Properties predicted by machine learning for known or invented materials (not calculations):

ML-r2SCAN gives In in Al at 750 K a free energy change per solute atom on segregation from the bulk to grain boundaries of -0.5 eV.
ML-r2SCAN gives Mo in Ru at 750 K a free energy change per solute atom on segregation from the bulk to grain boundaries of -0.2 eV.
ML-r2SCAN gives Ti in Cu at 750 K a free energy change per solute atom on segregation from the bulk to grain boundaries of -0.4 eV.
ML-r2SCAN gives Na in Ag at 450 K a free energy change per solute atom on segregation from the bulk to grain boundaries of -0.3 eV.
ML-r2SCAN predicts that Y solute in Ag at 900 K has a free energy change per solute atom on segregation from the bulk to grain boundaries of -0.4 eV.
ML-r2SCAN gives Au solute in Cu at 900 K a free energy change per solute atom on segregation from the bulk to grain boundaries of -0.3 eV.
ML-r2SCAN predicts that O solute in Al at 450 K has a free energy change per solute atom on segregation from the bulk to grain boundaries of -0.4 eV.
ML-r2SCAN predicts that Re solute in Al at 650 K has a free energy change per solute atom on segregation from the bulk to grain boundaries of -0.3 eV.
ML-r2SCAN gives Y solute in Ti at 600 K a free energy change per solute atom on segregation from the bulk to grain boundaries of -0.3 eV.
ML-r2SCAN gives O solute in Pt at 750 K a free energy change per solute atom on segregation from the bulk to grain boundaries of -0.5 eV.
ML-r2SCAN gives La solute in Pd at 500 K a free energy change per solute atom on segregation from the bulk to grain boundaries of -1.0 eV.
ML-r2SCAN gives K solute in Pt at 450 K a free energy change per solute atom on segregation from the bulk to grain boundaries of -1.3 eV.
ML-r2SCAN gives Au solute in Ni at 650 K a free energy change per solute atom on segregation from the bulk to grain boundaries of -0.6 eV.
ML-r2SCAN gives La solute in Al at 500 K a free energy change per solute atom on segregation from the bulk to grain boundaries of -1.8 eV.
ML-r2SCAN gives Ru solute in Co at 900 K a free energy change per solute atom on segregation from the bulk to grain boundaries of -0.2 eV.
ML-r2SCAN gives Au solute in Ti at 900 K a free energy change per solute atom on segregation from the bulk to grain boundaries of -0.3 eV.
ML-r2SCAN gives O solute in Cu at 750 K a free energy change per solute atom on segregation from the bulk to grain boundaries of -0.8 eV.
ML-r2SCAN predicts that In solute in Al at 500 K has a free energy change per solute atom on segregation from the bulk to grain boundaries of -0.5 eV.
ML-r2SCAN gives Mo solute in Al at 650 K a free energy change per solute atom on segregation from the bulk to grain boundaries of -0.3 eV.
ML-r2SCAN gives N solute in Au at 850 K a free energy change per solute atom on segregation from the bulk to grain boundaries of -0.3 eV.
ML-r2SCAN predicts that Sn solute in Ag at 850 K has a free energy change per solute atom on segregation from the bulk to grain boundaries of -0.1 eV.
ML-r2SCAN predicts that Tl in Pt at 600 K has a free energy change per solute atom on segregation from the bulk to grain boundaries of -0.4 eV.
ML-r2SCAN gives Sn solute in Cu at 800 K a free energy change per solute atom on segregation from the bulk to grain boundaries of -0.6 eV.
ML-r2SCAN predicts that B solute in Mo at 800 K has a free energy change per solute atom on segregation from the bulk to grain boundaries of -2.9 eV.